Surrogate-model predictions

Within ML-r2SCAN+rVV10, P6_422 TaSi2(10-11) grown on P-3m1 ZrTe2(0001) is found to have a W_sep of 0.77 J m-2.

Fm-3m PbS(110) grown on P6_3/mmc MoSe2(0001) was studied in ML-r2SCAN+rVV10, where its W_sep equals 0.41 J m-2.

R-3c Ni3C(10-14) grown on P4_2/mnm SnO2(100) was studied in ML-r2SCAN+rVV10 (remark: this method failed a lab check: work of separation), where its W_sep equals 1.9 J m-2.

Within ML-r2SCAN+rVV10, Pm-3m BaMoO3(110) on Im-3m Cr(100) is found to have a W_sep of 1.78 J m-2.

I4/mmm Nd2O2Te(103) on Fm-3m Ar(110) was studied in ML-r2SCAN+rVV10, where its W_sep equals 0.13 J m-2.

Within ML-r2SCAN+rVV10, Pnma PdGe(011) grown on R-3m LiPb(10-11) is found to have a W_sep of 1.63 J m-2.

P4/mmm MnAl(001) grown on Pm-3m KMgF3(100) was studied in ML-r2SCAN+rVV10 (remark: this method failed a lab check: work of separation), where its W_sep equals 0.73 J m-2.

I4_1md NbP(001) grown on Fm-3m NiO(100) was studied in ML-r2SCAN+rVV10 (remark: this method failed a lab check: work of separation), where its W_sep equals 1.6 J m-2.

Within ML-r2SCAN+rVV10, Fm-3m Co2FeAl(111) grown on Pm-3n Mo3Si(100) is found to have a W_sep of 4.69 J m-2.

P4/mbm Nb3B2(110) grown on Pm-3m TaIr3(110) was studied in ML-r2SCAN+rVV10, where its W_sep equals 5.46 J m-2.

Within ML-r2SCAN+rVV10, Pnnm PtGe2(101) on I-4 Ni3P(110) is found to have a W_sep of 2.26 J m-2.

F-43m BAs(110) grown on P6_3/mmc BaAgSb(0001) was studied in ML-r2SCAN+rVV10, where its W_sep equals 0.59 J m-2.